| crystal | symmetry | functional | remark | result |
|---|---|---|---|---|
| LaSc$_{0.25}$In$_{0.75}$O$_{3}$/La$_{0.5}$Bi$_{0.5}$LuO$_{3}$ grown on PbZr$_{0.75}$Ti$_{0.25}$O$_{3}$(001) | - | an ML model of a dielectric-dependent hybrid with spin–orbit coupling | this method failed a lab check | electron barrier from the first layer into the second -0.78 eV |
| amorphous SiO2/HfO2 with an oxide layer of Ac, at 3.6×10¹⁴ cations/cm² | - | ML-DFT (r2SCAN) | a learned potential made the glass; this method failed a lab check; the HfO2 is largely crystalline | threshold shift -0.599 V |
| Ir$_{3}$Pd$_{2}$Re$_{9}$Sn$_{4}$ | I4/mmm | ML-DFT (r2SCAN) | - | estimated band gap 0.00 eV |
| amorphous Co60Hf18P14Zr8 | - | ML-DFT (r2SCAN) | a learned potential made the glass | density 9.80 g/cm³ |